These calculated values have been blurred a little, so none is exact

monoclinic HfO2 [P21/c], nearest-neighbor pair of Zr substituting for Hf and Ti replacing a Hf atom by approximate HSE06 -> binding energy of the -1 complex -0.01 eV